Output of a DFT surrogate for real and hypothetical materials (not first-principles results).

1. Rh4Mg8Au (space group I4/mmm, no. 139): ML-r2SCAN ε″ (interband, 1 eV) 27.6
2. TaPd8Sr2 (space group C2/m): ML-r2SCAN ε″ (interband, 1 eV) 31.0
3. Mn2CuPtRu2Ti2 (space group P-4m2, no. 115): ML-r2SCAN ε″ (interband, 1 eV) 36.1
4. RhZn4Y (space group Pmma, no. 51): ML-r2SCAN ε″ (interband, 1 eV) 42.4
5. Pd3NiBa2Sb4 (space group P-4m2, no. 115): ML-r2SCAN ε″ (interband, 1 eV) 25.4
6. ZnPt2Zr (space group Fm-3m, no. 225): ML-r2SCAN ε″ (interband, 1 eV) 29.0
7. ZrPt3Zn4Ca2 (space group P-4m2, no. 115): ML-r2SCAN ε″ (interband, 1 eV) 36.1
8. AuPt3La2Si4 (space group P-4m2, no. 115): ML-r2SCAN ε″ (interband, 1 eV) 23.6
9. SnPtNiSc (space group F-43m, no. 216): ML-r2SCAN ε″ (interband, 1 eV) 23.9
10. Rh3Pt3In3Sc2Mg (space group Amm2, no. 38): ML-r2SCAN ε″ (interband, 1 eV) 34.9
11. CaPt2Al2 (space group P4/nmm): ML-r2SCAN ε″ (interband, 1 eV) 45.0
12. Ag3SiAs (space group Imma): ML-r2SCAN ε″ (interband, 1 eV) 20.5
13. Au2Rh5Al (space group I4/mmm, no. 139): ML-r2SCAN ε″ (interband, 1 eV) 75
14. Zn3RuSc2 (space group P6_3/mmc, no. 194): ML-r2SCAN ε″ (interband, 1 eV) 32.7
15. Zn7Ag2 (space group P-31m, no. 162): ML-r2SCAN ε″ (interband, 1 eV) 46.4
16. Pt15Pd5AlNb3Li8 (space group P4mm, no. 99): ML-r2SCAN ε″ (interband, 1 eV) 45.1